ML-r2SCAN+rVV10 predicts that ZrVAt<sub>6</sub> (P-31m, No. 162) has a conduction-band effective mass of 1.67 m₀.
ML-DFT-r2SCAN gives K<sub>4</sub>TeSe<sub>2</sub> (P1, No. 1) a conduction-band effective mass of 0.45 m₀.
ML-r2SCAN+rVV10 predicts that SrPbCl<sub>4</sub> (I4<sub>1</sub>/amd, No. 141) has a conduction-band effective mass of 0.92 m₀.
ML-r2SCAN+rVV10 gives CuBiO<sub>2</sub>Cl (Cmcm, No. 63) a conduction-band effective mass of 2.72 m₀.
ML-r2SCAN+U gives Cs<sub>3</sub>RhF<sub>6</sub> (C2/m, No. 12) a conduction-band effective mass of 5.3 m₀.
ML-r2SCAN+rVV10 predicts that CAlTe2 (P-1) has a conduction-band effective mass of 0.46 m₀.
ML-DFT-r2SCAN predicts that W<sub>24</sub>N<sub>47</sub>F (C2, No. 5) has a conduction-band effective mass of 0.59 m₀.
ML-r2SCAN+rVV10 predicts that Ba<sub>2</sub>YAlS<sub>5</sub> (Pc, No. 7) has a conduction-band effective mass of 0.63 m₀.
ML-r2SCAN+rVV10 predicts that C<sub>16</sub>H<sub>14</sub>N<sub>4</sub>O<sub>5</sub> (P-1, No. 2) has a conduction-band effective mass of 8.9 m₀.
ML-r2SCAN+rVV10 predicts that MnSn<sub>4</sub>O<sub>4</sub>(PO<sub>4</sub>)<sub>5</sub> (P1, No. 1) has a conduction-band effective mass of 12.8 m₀.
ML-DFT-r2SCAN predicts that Bi<sub>3</sub>O<sub>4</sub>Br (P2/c, No. 13) has a conduction-band effective mass of 0.50 m₀.
ML-DFT-r2SCAN predicts that Ag2SO4 (Fddd) has a conduction-band effective mass of 0.45 m₀.
ML-DFT-r2SCAN predicts that Zn<sub>3</sub>BeSe<sub>4</sub> (I-42m, No. 121) has a conduction-band effective mass of 0.162 m₀.
ML-DFT-r2SCAN predicts that ErAgTe2O8 (P-1) has a conduction-band effective mass of 0.43 m₀.
ML-DFT-r2SCAN gives WO2(SeO3) (Cc) a conduction-band effective mass of 1.62 m₀.
ML-DFT-r2SCAN predicts that Li<sub>2</sub>GeOS<sub>2</sub> (Cmc2<sub>1</sub>, No. 36) has a conduction-band effective mass of 0.63 m₀.
ML-r2SCAN+rVV10 predicts that Cu<sub>2</sub>CdSnS<sub>3</sub>Se (Cm, No. 8) has a conduction-band effective mass of 0.097 m₀.
ML-DFT-r2SCAN predicts that Ag<sub>2</sub>Cr<sub>3</sub>TaSe<sub>8</sub> (C2, No. 5) has a conduction-band effective mass of 0.88 m₀.
ML-DFT-r2SCAN predicts that BaSrCaMoO<sub>6</sub> (F-43m, No. 216) has a conduction-band effective mass of 0.95 m₀.
ML-DFT-r2SCAN predicts that Rb<sub>3</sub>PaGe<sub>2</sub>O<sub>8</sub> (Cmmm, No. 65) has a conduction-band effective mass of 24.4 m₀.
ML-r2SCAN+U gives ZnRu(CO<sub>3</sub>)<sub>2</sub> (P-1, No. 2) a conduction-band effective mass of 3.1 m₀.
ML-DFT-r2SCAN gives Zr<sub>2</sub>Ir<sub>2</sub>GeTe (P-4m2, No. 115) a conduction-band effective mass of 0.46 m₀.
ML-r2SCAN+U+rVV10 predicts that MoSeBr<sub>3</sub> (P2/c, No. 13) has a conduction-band effective mass of 2.22 m₀.
ML-r2SCAN+rVV10 gives TcHCl2 (P63/mmc) a conduction-band effective mass of 4.0 m₀.